According to ML-r²SCAN, TaHfN$_{3}$ (P2$_{1}$/m) (at 300 K) has a C$_{V}$/V of 2.42 MJ/(m³ K).